# A fitted model's guesses

ML-DFT-r2SCAN run on NdOsNi4H7 (F-43m) finished: Im ε_inter at ħω = 0.5 eV = 44
ML-DFT-r2SCAN run on Ba3PdAu3 (Imm2) finished: Im ε_inter at ħω = 0.5 eV = 29
ML-DFT-r2SCAN run on BaZn4Sc6 (P-6m2) finished: Im ε_inter at ħω = 0.5 eV = 60
ML-DFT-r2SCAN run on Sc4Pt3F (R-3m) finished: Im ε_inter at ħω = 0.5 eV = 74
ML-DFT-r2SCAN run on La2ScMg6 (P6/mmm) finished: Im ε_inter at ħω = 0.5 eV = 75
ML-DFT-r2SCAN run on CaNdGa5Sn2 (P-43m) finished: Im ε_inter at ħω = 0.5 eV = 128
ML-DFT-r2SCAN run on Hf3Ti2Sb3 (Imma) finished: Im ε_inter at ħω = 0.5 eV = 56
ML-DFT-r2SCAN run on La3Au7Si4 (C2/m) finished: Im ε_inter at ħω = 0.5 eV = 52
ML-DFT-r2SCAN run on YOsPt4Al2 (R-3m) finished: Im ε_inter at ħω = 0.5 eV = 55
ML-DFT-r2SCAN run on Ca2ZnGa2 (C2/m) finished: Im ε_inter at ħω = 0.5 eV = 46
ML-r2SCAN+rVV10 run on Sn3BiAs2 (Fmm2) finished: Im ε_inter at ħω = 0.5 eV = 40
ML-DFT-r2SCAN run on As4ZnGaO (Cmcm) finished: Im ε_inter at ħω = 0.5 eV = 10
ML-DFT-r2SCAN run on Y2Cu7 (R-3m) finished: Im ε_inter at ħω = 0.5 eV = 124
ML-DFT-r2SCAN run on Sc2Al2Zn5Ga2 (Fmmm) finished: Im ε_inter at ħω = 0.5 eV = 61
ML-DFT-r2SCAN run on Zn2Ga9Fe2Pt7 (F-43m) finished: Im ε_inter at ħω = 0.5 eV = 81
ML-DFT-r2SCAN run on MgHfPtAu (F-43m) finished: Im ε_inter at ħω = 0.5 eV = 91
ML-DFT-r2SCAN run on Mn2Zn2GaPt5 (P4/mmm) finished: Im ε_inter at ħω = 0.5 eV = 50
ML-DFT-r2SCAN run on Ca2ZrPd3 (P63/mmc) finished: Im ε_inter at ħω = 0.5 eV = 69
ML-DFT-r2SCAN run on La2PtGeC6 (C2/m) finished: Im ε_inter at ħω = 0.5 eV = 30
ML-DFT-r2SCAN run on Sr8Cu3Al4N5 (Immm) finished: Im ε_inter at ħω = 0.5 eV = 7
ML-DFT-r2SCAN run on Pd2CuMo6 (P6/mmm) finished: Im ε_inter at ħω = 0.5 eV = 112
ML-DFT-r2SCAN run on Hf2U3Ti2As4P4 (Pmm2) finished: Im ε_inter at ħω = 0.5 eV = 44
ML-DFT-r2SCAN run on SrNi3S2 (P63/mmc) finished: Im ε_inter at ħω = 0.5 eV = 32
ML-DFT-r2SCAN run on Li2MnNb2Ga2Cu (F-43m) finished: Im ε_inter at ħω = 0.5 eV = 22